Estimated by a model fitted to DFT

Task: estimate the surrogate hybrid DFT (HSE06) result for the complex formed by a fluorine-on-oxygen substitution and beryllium in an interstitial position (F(O)–Be(i)) in hexagonal La2O3 [P-3m1, No. 164] (remark: shallow levels aren't counted).
Answer: transition level ε(+/-) measured down from the CBM 0.44 eV

Task: estimate the estimated hybrid DFT (HSE06) result for the complex formed by a carbon-on-phosphorus substitution and a fluorine-on-phosphorus substitution (CP–FP) in ZB InP (remark: shallow levels aren't counted).
Answer: transition level ε(+/0) measured down from the CBM 0.14 eV

Task: estimate the ML-hybrid DFT (HSE06) result for the complex formed by molybdenum on a lattice site and fluorine in an interstitial position (Mo(Ge)–F(i)) in alpha-Ge (remark: shallow levels aren't counted).
Answer: transition level ε(+/0) measured down from the CBM 0.15 eV

Q: What does ML-predicted hybrid DFT (HSE06) give for Ti on Y's site next to interstitial N in cubic Y2O3 [Ia-3] (remark: shallow levels aren't counted)?
A: The transition level ε(3+/2+) measured down from the CBM is 4.32 eV.